FeAgP$_{2}$Ir$_{3}$O$_{14}$ (No. 12) was studied in ML-DFT-r2SCAN, where its K equals 129 GPa.
Y$_{3}$Rb$_{3}$Ge$_{4}$Se$_{11}$ (No. 11) was studied in ML-r2SCAN+rVV10 shifted to the HSE06 gap, where its n(589 nm) equals 2.95.
Within ML-r2SCAN+rVV10 with HSE06 band edges, orthorhombic Ba$_{2}$PdF$_{6}$(111) with a bcc Na(110) overlayer, coincidence cell 2 (remark: this method failed a lab check) is found to have a p-type Schottky barrier of 3.36 eV.
Within ML-DFT-r2SCAN, CrSiS2F (P4/mmm) is found to have a lowest plasma frequency ω$_{p}$ of 3.12 eV.
Within ML-r2SCAN+rVV10, PtTl$_{2}$Sb (platinum thallium antimonide) (No. 160) is found to have an electronic density of states at the Fermi level N(E$_{F}$) of 0.341 per eV per atom.
BiSb$_{2}$InTa$_{6}$ (No. 146) was studied in ML-r2SCAN+U shifted to the HSE06 gap, where its ordinary index n$_{o}$ at 589 nm (E ⊥ c) equals 4.74.
Within ML-r2SCAN+U+rVV10 shifted to the HSE06 gap, K$_{3}$Na$_{3}$FeCl$_{8}$ (potassium sodium iron chloride) (No. 12) is found to have a η$_{max}$ of an ideal 0.5 μm thick solar cell (direct transitions only) of 0.0 %.
Y$_{3}$Hf$_{2}$Zr$_{4}$B$_{6}$ (yttrium hafnium zirconium boride) (No. 164) was studied in ML-DFT-r2SCAN, where its C$_{44}$ equals 31.7 GPa.
La$_{6}$W$_{7}$O$_{30}$ (lanthanum tungsten oxide) (No. 144) was studied in ML-r2SCAN+U, where its conduction-band density-of-states effective mass equals 6.4 m_0.
MgSeO4 (Cmce) (at 300 K) was studied in ML-DFT-r2SCAN, where its 4ph percentage of the scattering rate of heat-carrying modes equals 6.6.
Within ML-DFT-r2SCAN, ScRhCuZn (F-43m) is found to have a spin polarization P of the electric current of 7 %.
Within ML-DFT-r2SCAN, La4PtAl3 (Pmm2) is found to have a K of 50 GPa.
Within ML-r2SCAN shifted to the HSE06 gap+SOC, RbCsTl$_{2}$I$_{4}$ (rubidium cesium thallium iodide) (No. 10) is found to have a n(589 nm) of 2.10.
VInSnHg intermetallic (No. 62) was studied in ML-DFT-r2SCAN, where its largest spin magnetic moment in an atom-centered sphere equals 2.06 Bohr magnetons.
Within ML-DFT-r2SCAN, Hf$_{2}$NbWGe$_{2}$ (hafnium niobium tungsten germanide) (No. 2) is found to have an E$_{form}$ (SOC) of -0.53 eV per atom.
Within ML-DFT-r2SCAN, TiBiAsO$_{6}$ (No. 163) is found to have a m$_{n}$* parallel to the (001) plane of 0.82 m_0.